Machine-learning estimates, not calculations

estimated DFT-HSE06 run on ZrSiO4 (I41/amd), Br migration by the interstitial mechanism, zircon-type, charge -1 finished: migration barrier = 0.18 eV
surrogate DFT-r2SCAN run on gallium arsenide, chromium hopping between interstitial positions, q = +2 finished: migration barrier = 0.7 eV
surrogate DFT-r2SCAN run on tetragonal zirconia (P4₂/nmc), diffusion of the Se_O-V_O complex, q = +2 finished: migration barrier = 1.99 eV
surrogate DFT-HSE06 run on gallium nitride, iodine hopping between interstitial positions, q = -1 finished: migration barrier = 1.14 eV
ML-DFT-r2SCAN run on hexagonal boron nitride (P6₃/mmc), gold hopping between interstitial positions, q = 0 finished: migration barrier = 0.25 eV
ML-estimated DFT-r2SCAN run on aluminum arsenide, vanadium hopping between interstitial positions, q = +3 finished: migration barrier = 1.45 eV
ML-predicted DFT-HSE06 run on 3C-silicon carbide (F-43m), bismuth hopping between interstitial positions, q = 0 finished: migration barrier = 1.75 eV
surrogate DFT-r2SCAN run on cadmium telluride, silicon hopping between interstitial positions, q = +2 finished: migration barrier = 0.65 eV